Estimates, from a fitted model

For each compound: ML-estimated thermal conductivity [W/(m K)]; ML-estimated Debye temperature [K]; ML-estimated bulk modulus K [gigapascals]
MgZn2N2 6.2, 520, 136
Eu2HgAs2 1.07, 190, 48.0
SrH4WO6 1.34, 304, 40.3
ZnSiAs3P 2.78, 320, 65
GaAs3 (Im-3) 4.95, 278, 56
Sn2CoO5 7.7, 471, 172
Lu2In4S9 1.67, 258, 71
Ge0.84Pb0.16Se 0.66, 198, 35.0